crystal, space group, system, theory, remark, result
"junction between SrxCa1−xHfO3 (x = 0.5) and strontium stannate, strained to SrHf0.5Ti0.5O3 (001)", -, -, an ML model of a dielectric-dependent hybrid+SOC, this method failed a lab check, barrier height for electrons going from the first layer to the second layer -2.3 eV
Ca2NbSbO7, P6_3, -, ML-HSE, -, ion-clamped dielectric constant 3.7
RaTaAsO6, P312, at T = 300 K, ML-r²SCAN, -, isotopically pure lattice thermal conductivity 4 W/mK
CsNpO2(CO3), P6_3/mmc, Np vacancy defect, ML-r²SCAN with HSE06 band edges, further charges may be stable, (0/-1) CTL above the VBM 1.7 eV